Estimated by a model fitted to DFT

estimated HSE06 gives tungsten replacing a zirconium atom next to a potassium atom at an interstitial site in monoclinic ZrO2 in P21/c a neutral complex dissociation energy of 0.83 eV.

ML-HSE06 gives the first-neighbour pair formed by one K atom in an interstitial position and the Ca_Ga substitutional defect in InGaZnO4 in P2/m (an ordered alloy) a Fermi-level-dependent binding energy at mid-gap of 0.52 eV.

ML-predicted HSE06 predicts that interstitial O beside Pd substituting for Ge in diamond-cubic Ge in Fd-3m has a binding energy (positive if they attract) (Pd_Ge(0) + O_i(0) → Pd_Ge–O_i(0)) of 0.54 eV.

surrogate HSE06 gives a single H interstitial next to a single Ca atom replacing Hf in polar orthorhombic HfO2 in Pca21 a binding energy (positive if they attract) (between neutral defects) of 4.68 eV.

surrogate HSE06 predicts that interstitial Na next to interstitial O in zinc-blende InP in F-43m has a binding energy with pair and constituents neutral of 0.26 eV.

ML-HSE06 predicts that the nearest-neighbour configuration of the Ba-on-La substitution and the Ga-on-La substitution in rhombohedral LaAlO3 in R-3c has a binding energy of the -3 complex of -0.12 eV.

ML-predicted hybrid DFT (HSE06) gives a defect pair of a substitutional titanium impurity at the silicon site and a substitutional vanadium impurity at the silicon site in 4H-carborundum in P6$_{3}$mc a binding energy (positive if they attract) (Fermi level at the conduction band's bottom) of 0.06 eV.

surrogate HSE06 predicts that Cd on the La sublattice paired with an interstitial Ni atom at nearest-neighbour distance in hexagonal La2O3 has a charge-conserving binding energy for Cd_La(-1) + Ni_i(+3) → Cd_La–Ni_i(+2) of 1.27 eV.

estimated HSE06 predicts that O on Zn's site next to Te on O's site in wurtzite ZnO has a binding energy (attraction positive) for O_Zn(+2) + Te_O(0) → O_Zn–Te_O(+2) of 2.01 eV.

ML-HSE06 gives a nearest-neighbor pair of an extra, interstitial Cr atom and P on the Si site in c-Si a complex binding energy, P_Si(+1) + Cr_i(0) + e⁻ → P_Si–Cr_i(0) of 0.16 eV.

ML-predicted HSE06 gives a single Sc atom replacing Hf and a single Zn atom replacing Si on neighbouring sites in hafnon (HfSiO4) a complex binding energy for total charge -1 of 0.36 eV.

estimated HSE06 gives the C_Sn-Mg_Sn complex in rutile SnO2 a pair binding energy (C_Sn(0) + Mg_Sn(0) → C_Sn–Mg_Sn(0)) of 1.45 eV.